Estimates for ideal, clean interfaces

film of ZrSi(111) on Pd7Se4(010); surrogate r2SCAN+rVV10; work of separation 2.67 J m⁻²
film of GaP(110) on Bi2In4S9(100); surrogate r2SCAN+rVV10; work of separation 0.7 J m⁻²
film of Na3Sb(10-10) on Sb2TeSe2(0001); surrogate r2SCAN+rVV10; work of separation 0.32 J m⁻²
film of Co2AlSi2(0001) on CsN3(100); surrogate r2SCAN+rVV10 (remark: this method failed a lab check: work of separation); work of separation 0.51 J m⁻²
film of MgAu(110) on CoPt(100); surrogate r2SCAN+rVV10; work of separation 3.19 J m⁻²
P4/mbm Nb3Si2(100) on I-43d Cu15Si4(100); surrogate r2SCAN+rVV10; work of separation 3.82 J m⁻²
Ce(111) bonded to N-terminated ε-Fe2N-type Ta2N(11−21); surrogate r2SCAN+rVV10 (remark: this method has passed no lab check, and failed one on pairs that react); work of separation 3.12 J m⁻²
P6/mmm La10Si8O3(10-10) on P63/mmc Ru(0001); surrogate r2SCAN+rVV10; work of separation 3.37 J m⁻²